Estimated by a model fitted to DFT

| compound | space group | system | method | result |
|---|---|---|---|---|
| wurtzite gallium mononitride | - | interstitial Ni atom adjacent to an interstitial Cr atom (Ni_i–Cr_i) | ML-estimated HSE06 | binding energy of the complex (> 0 is attractive) for Cr_i^0 + Ni_i^0 → (Cr_i-Ni_i)^0 0.65 eV |
| monoclinic ZrO2 | P21/c | Cl on O's site next to Hf on Zr's site | ML-estimated HSE06 | binding energy of the complex (> 0 is attractive) for Cl_O^- + Hf_Zr^0 → (Cl_O-Hf_Zr)^- 0.16 eV |
| diamond cubic elemental silicon | - | interstitial vanadium atom adjacent to an interstitial Cu atom | estimated HSE06 | binding energy of the complex (> 0 is attractive) for neutral defects 0.93 eV |
| hafnium dioxide | No. 29 | interstitial Mn atom adjacent to Lu on the Hf site (Mn_i–Lu_Hf) | ML-HSE06 | binding energy of the complex (> 0 is attractive) for Lu_Hf^- + Mn_i^5+ → (Lu_Hf-Mn_i)^4+ 1.13 eV |
| 3C-carborundum | No. 216 | Zn on the Si site adjacent to Cl on the C site (Zn_Si–Cl_C) | ML-estimated HSE06 | binding energy of the complex (> 0 is attractive) for Cl_C^3+ + Zn_Si^2- → (Cl_C-Zn_Si)^+ 3.83 eV |